Formula; Symmetry; System; Functional; Remark; Result
GdAlO3(100) covered by RuIn3(001); -; -; ML-r²SCAN+rVV10; this method failed a lab check; ideal work of separation (W_sep) 0.99 J m-2
rhombohedral BiDy3K4S8; R-3m; point defect v_S; ML-HSE; "further charges may be stable; 4f levels left out"; trap level E_t − E_v (0/−) 3.01 eV
RhSi; Pnma; (011) surface; an ML model of the study of adsorption in HSE06+D4 (starting from r²SCAN+rVV10's structures); -; CO adsorption energy (HSE06+D4) -1.23 eV
ML WSi2N4 on a TaS2 electrode; -; -; ML-r²SCAN+rVV10; -; work per unit area to rigidly separate the interface 0.33 J m-2
Sr3Pd; P-43m; (100) surface; ML-r²SCAN; -; vacuum work function 2.54 eV
In0.0625Al0.9375P/GaP heterostructure, strained to AlAs0.25P0.75 (001); -; -; ML-HSE06+SOC; this method failed a lab check; barrier height for electrons going from In0.0625Al0.9375P to GaP 0.39 eV
cubic IrCu4Nb; F-43m; -; ML-r²SCAN; -; plasma frequency 2.45 eV
Mg2SiO4(101)/Y3TaO7(100) stack, coincidence cell 3; -; -; ML-r²SCAN+rVV10 with HSE06 band edges; -; barrier height for holes going from Mg2SiO4 to Y3TaO7 -0.60 eV
trigonal Sc2In5Si2AgTe14; P-31m; -; ML-r²SCAN and r²SCAN+rVV10; -; static ε_r 14.0
monoclinic IrInNa2S4; P21/m; -; an ML model of an optimally tuned hybrid with spin-orbit coupling; -; predicted E_gap 2.43 eV
hexagonal carbon (C); P63/mmc; dilute point defect O_C; ML-r²SCAN+rVV10; -; ΔH_sol (elemental solute reference) 3.23 eV
β′-AlTiNi2 (311) surface; -; -; ML-r²SCAN; -; vacuum work function 3.95 eV
cubic zirconium (Zr); P4132; isolated F impurity; ML-r²SCAN; -; ΔH_sol (elemental solute reference) -2.60 eV
monoclinic UMg2Na3Te6; C2/m; -; ML-r²SCAN+rVV10; -; E_f -1.07 eV/atom
Ge/Si0.59375Ge0.40625 heterostructure, strained to Ge0.9375Sn0.0625 (001); -; -; ML-HSE06+SOC; this method failed a lab check; barrier height for electrons going from Ge to Si0.59375Ge0.40625 -0.41 eV
amorphous Ge22Sb7S60Se11; -; -; ML-r²SCAN+D3; a learned potential made the glass; formation energy -0.20 eV/atom
orthorhombic ZnCu2GeSe2S2; Fmm2; -; ML-r²SCAN; -; average electron effective mass 0.139 m_e
monoclinic Sn5Al3Ta3O20; P21/c; -; ML-r²SCAN+rVV10; -; average electron effective mass 1.96 m_e
tetragonal Ca2OTe; P4/nmm; point defect Te_i; ML-HSE; further charges may be stable; trap level E_t − E_v (+/0) 0.63 eV
amorphous HfO2–Ta2O5–Sc2O3 (61.1 mol% HfO2, 26.4 mol% Ta2O5, 12.5 mol% Sc2O3); -; -; ML-r²SCAN with HSE06's shift; "a learned potential made the glass; this method failed a lab check"; predicted Tauc-plot optical bandgap 4.92 eV
Pt(Nb) alloy at 700 K; -; -; ML-r²SCAN; -; GB segregation free energy -0.06 eV
rhombohedral Pa2RbAsO8; R-3m; -; ML-r²SCAN+rVV10; -; E_f -2.88 eV/atom
Sr–AlGaN2(0001) interface; -; -; ML-r²SCAN; -; specific interface energy γ_i 0.56 J m-2
GaN/Mg0.125Cd0.1875Zn0.6875O on GaN(10−10); -; -; ML-HSE06+SOC; this method failed a lab check; barrier height for electrons going from GaN to Mg0.125Cd0.1875Zn0.6875O -0.61 eV